Estimated by a model fitted to DFT

| Crystal | Method | Remark | Work of separation [J/m²] |
|---|---|---|---|
| Ce (111) in contact with Co-terminated CoSi (111) | estimated r2SCAN+rVV10 | this method has passed no lab check, and failed one on pairs that react | 3.33 |
| P-3m1 La2O2S(0001) on P63mc CdS(10-10) | estimated r2SCAN+rVV10 | - | 0.88 |
| LaCu2 (0001) [P6/mmm] covered by Nb5Te4 (110) [I4/m] | estimated r2SCAN+rVV10 | - | 1.3 |
| HfS2 (0001) [P-3m1] covered by Ru (10-10) [P63/mmc] | estimated r2SCAN+rVV10 | this method failed a lab check: work of separation | 1.6 |
| BaZrO3 (100) [Pm-3m] covered by TaN (100) [Fm-3m] | estimated r2SCAN+rVV10 | this method failed a lab check: work of separation | 2.04 |
| Cs2PtC2 (11-20) [P-3m1] covered by KI (100) [Fm-3m] | estimated r2SCAN+rVV10 | - | 0.42 |
| PrMg2 (100) [Fd-3m] covered by TiH2 (112) [I4/mmm] | estimated r2SCAN+rVV10 | - | 1.8 |
| HfN (100) [Fm-3m] covered by CaTi2O4 (010) [Cmcm] | estimated r2SCAN+rVV10 | - | 2.63 |
| CsAu (110) [Pm-3m] covered by TaSb2 (001) [C2/m] | estimated r2SCAN+rVV10 | this method failed a lab check: work of separation | 1.16 |
| Co (0001) [P63/mmc] covered by Ti5Al2C3 (0001) [R-3m] | estimated r2SCAN+rVV10 | - | 5.09 |
| Mg2Ge (111) [Fm-3m] covered by MgTe (10-10) [P63mc] | estimated r2SCAN+rVV10 | - | 0.82 |
| GaO2H (100) [Pnma] covered by Cd (10-10) [P63/mmc] | estimated r2SCAN+rVV10 | this method failed a lab check: work of separation | 0.42 |